Output of a DFT surrogate (not simulated directly)

Calculations on a (041) slab of ThAgCsS3 (Cmcm) with ML-r2SCAN+rVV10 yield an ionization energy of 4.6 eV.

With ML-DFT (r2SCAN), we obtain for a (100) slab of SnSr2O3 (P-1) an ionization energy of 4.7 eV.

With ML-DFT (r2SCAN), we obtain for a (100) slab of Nb2TeO8 (P21/c) an ionization energy of 8.2 eV.

Calculations on a (120) slab of C16H13F6N5O (P1) with ML-r2SCAN+rVV10 yield an ionization energy of 5.9 eV.

With ML-DFT (r2SCAN), we obtain for a (201) slab of V4Li2O11 (C2/m) an ionization energy of 8.1 eV.

Calculations on a (112) slab of Ge2S3 (Pnma) with ML-r2SCAN+rVV10 yield an ionization energy of 5.5 eV.

Calculations on a (103) slab of Cu2CaO4 (I41/amd) with ML-r2SCAN+U+rVV10 yield an ionization energy of 6.0 eV.

With ML-DFT (r2SCAN), we obtain for a (210) slab of Au4SeO4Te (P213) an ionization energy of 6.1 eV.

With ML-DFT (r2SCAN), we obtain for the (0001) surface of SrGaSbO (P63mc) an ionization energy of 3.9 eV.

With ML-DFT (r2SCAN), we obtain for the (110) surface of Mg3YN3 (P4/mmm) an ionization energy of 3.5 eV.

With ML-DFT (r2SCAN), we obtain for a (10-1) slab of Al4Be3O9 (P-1) an ionization energy of 6.5 eV.

With ML-r2SCAN+rVV10, we obtain for a (001) slab of CaTlB5O10 (P21/c) an ionization energy of 6.8 eV.

With ML-r2SCAN+rVV10, we obtain for a (010) slab of MoWTe4 (Pmmn) an ionization energy of 4.8 eV.

With ML-DFT (r2SCAN), we obtain for a (11-20) slab of MoLaN3 (R3c) an ionization energy of 5.4 eV.

Calculations on the (10-10) surface of NaLiSr2Br6 (R3) with ML-r2SCAN+rVV10 yield an ionization energy of 6.9 eV.

With ML-r2SCAN+U+rVV10, we obtain for the (10-2) surface of CuSnO3 (P21/c) an ionization energy of 6.5 eV.